A fitted model's guesses for materials that may not exist (not calculations).

We ran ML-r2SCAN+rVV10 on trigonal ThIn2BiAt6I14 (space group P-31m) and found that its CBM effective mass is 0.93 m0. We ran ML-r2SCAN+rVV10 with HSE06 band edges on a L12 VIr3(110) contact on α-Nd2S3(101), coincidence cell 3 (remark: this method failed a lab check; 4f levels left out) and found that its ΦBn is -0.03 eV. When Mg(0001)/1L GaTe is calculated with ML-r2SCAN+rVV10, the unrelaxed work of separation W_sep is 0.23 J m-2. When orthorhombic Nd2GeW2O9 (space group Pmc21) is calculated with ML-DFT-r2SCAN, the bulk modulus K is 133 GPa. We ran ML-r2SCAN with HSE06 band edges on a Na monovacancy in monoclinic NaFe11As3O21 (space group C2/c) (in the growth that favours it most) (remark: further charges may be stable) and found that its formation energy for EF in the middle of the band gap is 0.29 eV. When cubic Hf3Zr3N (space group Fd-3m) is calculated with ML-DFT-r2SCAN, the predicted band gap is 0.00 eV. When the (0 1 0) facet of monoclinic Al2SeO6 (space group C2/m) (from the bulk band edges) is calculated with ML-DFT-r2SCAN, the E_vac − E_VBM is 8.15 eV. We ran ML-r2SCAN+U on triclinic AlInCl3O (space group P-1) and found that its effective mass of a hole (m*h) is 5.0 m0. We ran ML-DFT-r2SCAN on Ti solute in hcp Co at 750 K and found that its grain boundary segregation free energy is -0.31 eV. We ran ML-r2SCAN+rVV10 with HSE06 band edges on monolayer GeSe on Td-MoTe2 (remark: this method failed a lab check) and found that its ΦBn is 1.50 eV. When the Si0.59375Ge0.40625–Si0.5625Ge0.4375 heterointerface, coherently strained to (001)-oriented Si is calculated with ML-HSE06+SOC (remark: this method failed a lab check), the band offset CBM(Si0.5625Ge0.4375) − CBM(Si0.59375Ge0.40625) is 0.01 eV. When monoclinic BiO2(100) covered by cubic Li2S(110) is calculated with ML-r2SCAN+rVV10 with HSE06 band edges, the band offset VBM(Li2S) − VBM(BiO2) is 1.13 eV. We ran ML-HSE06+SOC on In0.0625Al0.9375As/Hg0.0625Cd0.9375S on GaAs(001) (remark: this method failed a lab check) and found that its band offset CBM(Hg0.0625Cd0.9375S) − CBM(In0.0625Al0.9375As) is -0.97 eV. When amorphous Si58Y26Sr16 oxynitride with 5% N is calculated with an ML model of a learned potential, the specific mass is 3.50 g/cm3. We ran ML-r2SCAN+rVV10 on amorphous zirconium phosphorus hafnium oxynitride (Zr0.59P0.27Hf0.14O0.854N0.854) (remark: a learned potential made the glass) and found that its formation energy E_f is -2.40 eV/atom. We ran ML-DFT-r2SCAN on tetragonal Ca2ZnSi4Au (space group P4/mmm) and found that its formation energy is -0.38 eV/atom.